Within ML-r²SCAN with HSE06's shift, non-crystalline MgO–SrO–TiO$_{2}$ (72 mol% MgO, 14 mol% SrO, 14 mol% TiO$_{2}$) (remark: a learned potential made the glass; this method failed a lab check) is found to have a predicted Tauc band gap of 4.53 eV.